Learned estimates of DFT results for possibly hypothetical materials (not first-principles results)

1. Al(001) on Y2Si2O7(110): ML-r2SCAN+rVV10 with HSE06 band edges n-type Schottky barrier height 1.8 eV
2. CuZn(110) on CaO(001): ML-r2SCAN+rVV10 with HSE06 band edges n-type Schottky barrier height 2.9 eV
3. Bi(0001) on Si3N4(10−10) (β-silicon nitride structure): ML-r2SCAN+rVV10 with HSE06 band edges n-type Schottky barrier height 3.5 eV
4. Pt(001) on KCl(001): ML-r2SCAN+rVV10 with HSE06 band edges n-type Schottky barrier height 3.3 eV
5. Ni(001) on Li2O(111): ML-r2SCAN+rVV10 with HSE06 band edges n-type Schottky barrier height 4.3 eV
6. Au(001) on KMgF3(110) (cubic perovskite structure): ML-r2SCAN+rVV10 with HSE06 band edges n-type Schottky barrier height 4.2 eV
7. Rh(111) on MgGa2O4(001) (spinel structure): ML-r2SCAN+rVV10 with HSE06 band edges n-type Schottky barrier height 1.9 eV
8. Sn(100) on CaF2(110): ML-r2SCAN+rVV10 with HSE06 band edges n-type Schottky barrier height 4.4 eV
9. Zr(0001) on LiF(001): ML-r2SCAN+rVV10 with HSE06 band edges n-type Schottky barrier height 4.8 eV
10. CuAu(101) on La2O3(0001) (A-type sesquioxide structure): ML-r2SCAN+rVV10 with HSE06 band edges n-type Schottky barrier height 2.7 eV
11. Cr(110) on LiF(001): ML-r2SCAN+rVV10 with HSE06 band edges n-type Schottky barrier height 5.6 eV
12. Al(001) on corundum-type In2O3(01−12): ML-r2SCAN+rVV10 with HSE06 band edges n-type Schottky barrier height -0.6 eV
13. Al(111) on baddeleyite-type ZrO2(001): ML-r2SCAN+rVV10 with HSE06 band edges n-type Schottky barrier height 0.9 eV
14. Fe(110) on BaF2(110): ML-r2SCAN+rVV10 with HSE06 band edges n-type Schottky barrier height 3.0 eV
15. Cu(111) on YTaO4(010) (M′-fergusonite structure): ML-r2SCAN+rVV10 with HSE06 band edges n-type Schottky barrier height 1.2 eV
16. Ce(111) on tetragonal zirconia-type HfO2(101): ML-r2SCAN+rVV10 with HSE06 band edges n-type Schottky barrier height 1.6 eV
17. Co(0001) on rutile-type SiO2(110): ML-r2SCAN+rVV10 with HSE06 band edges n-type Schottky barrier height 3.7 eV
18. Ga(010) on La-terminated La2SiO5(010): ML-r2SCAN+rVV10 with HSE06 band edges n-type Schottky barrier height 2.3 eV
19. Zn(0001) on Nb2O5(110): ML-r2SCAN+rVV10 with HSE06 band edges n-type Schottky barrier height 0.9 eV
20. Tl(0001) on Sc2Si2O7(111): ML-r2SCAN+rVV10 with HSE06 band edges n-type Schottky barrier height 1.8 eV
21. Ru(0001) on MgO(110): ML-r2SCAN+rVV10 with HSE06 band edges n-type Schottky barrier height 3.1 eV
22. Ir(001) on β-silicon nitride-type Si3N4(10−10): ML-r2SCAN+rVV10 with HSE06 band edges n-type Schottky barrier height 3.8 eV
23. Sb(0001) on CaF2(111): ML-r2SCAN+rVV10 with HSE06 band edges n-type Schottky barrier height 4.3 eV
24. Sb(0001) on SrO-terminated SrTiO3(001): ML-r2SCAN+rVV10 with HSE06 band edges n-type Schottky barrier height 2.3 eV
25. RuAl(110) on ZnTiO3(0001): ML-r2SCAN+rVV10 with HSE06 band edges n-type Schottky barrier height 1.7 eV
26. Tl(0001) on YOF(0001): ML-r2SCAN+rVV10 with HSE06 band edges n-type Schottky barrier height 2.4 eV
27. Co(0001) on SnO2(101): ML-r2SCAN+rVV10 with HSE06 band edges n-type Schottky barrier height -0.1 eV
28. Os(0001) on LaGaO3(100): ML-r2SCAN+rVV10 with HSE06 band edges n-type Schottky barrier height 2.2 eV
29. Cu(111) on LaGaO3(120): ML-r2SCAN+rVV10 with HSE06 band edges n-type Schottky barrier height 2.4 eV
30. Bi(0001) on V2O5(001) (shcherbinaite structure): ML-r2SCAN+rVV10 with HSE06 band edges n-type Schottky barrier height 0.5 eV
31. Au(001) on MgAl2O4(001) (spinel structure): ML-r2SCAN+rVV10 with HSE06 band edges n-type Schottky barrier height 3.8 eV
32. In(101) on NaTaO3(001): ML-r2SCAN+rVV10 with HSE06 band edges n-type Schottky barrier height 0.0 eV